Surrogate-model predictions for materials that may not exist (not calculations)

crystal	symmetry	system	method	remark	result
GaAsSb (Sb content 56.25%)/In₀.₀₆₂₅Al₀.₅₆₂₅Ga₀.₃₇₅As₀.₃₇₅Sb₀.₆₂₅ heterojunction grown on In₀.₃₇₅Ga₀.₆₂₅As(001)	-	-	ML-HSE06 + spin-orbit coupling	this method failed a lab check	hole barrier from GaAs₀.₄₃₇₅Sb₀.₅₆₂₅ into In₀.₀₆₂₅Al₀.₅₆₂₅Ga₀.₃₇₅As₀.₃₇₅Sb₀.₆₂₅ 0.14 eV
Ag₃Sn(100)/SiGe(110) Schottky contact	-	-	ML-r2SCAN+rVV10 with HSE06 band edges	this method failed a lab check	n-SBH 0.79 eV
Ca₃Yb₂C₂N₄Cl₆	C2/c, no. 15	-	ML-hybrid DFT (HSE06)	-	estimated band gap 3.06 eV
Ca₂TiSnSi₂O₁₀	P1̄, no. 2	Al substitutional on Si, under the most favorable growth conditions for the defect	ML-r2SCAN with HSE06 band edges	further charges may be stable	defect formation energy at mid-gap 0.76 eV
Lu₂WO₆	P2₁2₁2₁, no. 19	-	ML-hybrid DFT (HSE06)	-	optical dielectric constant 4.15
amorphous In47Ge35Si18 oxide	-	-	ML-r2SCAN+rVV10	a learned potential made the glass	mass density 5.16 g/cm^3
Sc₂Ge₂O₇	C2/m, no. 12	neutral Ge-site vacancy, Ge-rich chemical potentials	ML-DFT (r2SCAN)	-	defect formation energy 9.55 eV
Na₂Te	P2₁/c, no. 14	-	ML-DFT (r2SCAN)	without LO-TO splitting	highest Γ-point phonon frequency 183 cm^-1
a-La₂O₃-SiO₂-Y₂O₃ (molar ratio 36.4:48.5:15.2)	-	-	ML-hybrid DFT (HSE06)	a learned potential made the glass	estimated band gap E_g including band-tail states 5.44 eV
CaMgSn2As4	P2	-	ML-GW (G0W0 from r2SCAN)	-	estimated band gap 1.21 eV
CuP₂Se	Pbca, no. 61	As substitutional on Se	ML-hybrid DFT (HSE06)	further charges may be stable	(0/−1) level relative to the valence band maximum 0.65 eV
SrAgHf7O16	P1	(001) surface	ML-DFT (r2SCAN)	-	IP 6.08 eV